Estimated by a model fitted to DFT

When cubic GeTe (111) with a RbLuO₂ (101̄4) overlayer is calculated with ML-estimated r2SCAN+rVV10, the work of interfacial separation is 0.8 J m⁻². When Zn (0001) bonded to NiGe (011) is calculated with ML-estimated r2SCAN+rVV10 (remark: this method has passed no lab check, and failed one on pairs that react), the work of separation (WoS) is 1.57 J m⁻². When ThS₂ (100) with a Pa (110) overlayer is calculated with ML-estimated r2SCAN+rVV10 (remark: this method failed a lab check: work of separation), the work of interfacial separation is 2.28 J m⁻². When Fm-3m Ar(111) on R-3m RbHoS2(0001) is calculated with ML-estimated r2SCAN+rVV10, the work of interfacial separation is 0.07 J m⁻². When GaF₃ (011̄2) with a SrSb₂O₆ (101̄1) overlayer is calculated with ML-estimated r2SCAN+rVV10, the work of interfacial separation is 1.09 J m⁻². When Rh (001) bonded to Sr-terminated SrHfO₃ (101) is calculated with ML-estimated r2SCAN+rVV10 (remark: this method failed a lab check: a work of adhesion's change between two substrates), the work of separation (WoS) is 1.33 J m⁻². When CaZrO₃ (100) with a ScPd₃ (100) overlayer is calculated with ML-estimated r2SCAN+rVV10 (remark: this method failed a lab check: work of separation), the work of interfacial separation is 1.77 J m⁻². When I4/mcm Mo5Si3(110) on P213 OsSi(110) is calculated with ML-estimated r2SCAN+rVV10 (remark: this method failed a lab check: work of separation), the work of interfacial separation is 5.05 J m⁻². We ran ML-estimated r2SCAN+rVV10 on AlB2-type YSi₂ (101̄0) with a HfN (100) overlayer and found that its work of interfacial separation is 1.83 J m⁻². When BeTe (111)A with a TaN (112̄0) [P6̄m2] overlayer is calculated with ML-estimated r2SCAN+rVV10 (remark: this method failed a lab check: work of separation), the work of interfacial separation is 1.79 J m⁻². We ran ML-estimated r2SCAN+rVV10 on InSb (100) with a MnIr (101) overlayer (remark: this method failed a lab check: work of separation) and found that its work of interfacial separation is 2.08 J m⁻². We ran ML-estimated r2SCAN+rVV10 on CrSi₂ (101̄0) with a Mo₃B₂ (201) overlayer (remark: this method failed a lab check: work of separation) and found that its work of interfacial separation is 4.46 J m⁻². When Fm-3m Pb(110) on R-3m CuGaO2(01-12) is calculated with ML-estimated r2SCAN+rVV10 (remark: this method failed a lab check: work of separation), the work of interfacial separation is 0.64 J m⁻². When InBr (010) with a CaS (100) overlayer is calculated with ML-estimated r2SCAN+rVV10, the work of interfacial separation is 0.36 J m⁻². When MnAl (001) with a TiRe (100) overlayer is calculated with ML-estimated r2SCAN+rVV10, the work of interfacial separation is 5.19 J m⁻². We ran ML-estimated r2SCAN+rVV10 on Pna21 CdP2(110) on P3121 GeO2(10-10) and found that its work of interfacial separation is 1.6 J m⁻².